ML-r2SCAN predicts that SrRhPdSn₂ (I4/mmm, No. 139) has an elastic constant C33 of 119 GPa.